Machine-learning estimates, not calculations

Calculations on Ba in place of one Hf atom next to P in place of one Hf atom in monoclinic HfO2 with ML-predicted HSE06 (remark: shallow levels aren't counted) yield a -1/-3 ionization level above the VBM of 4.56 eV.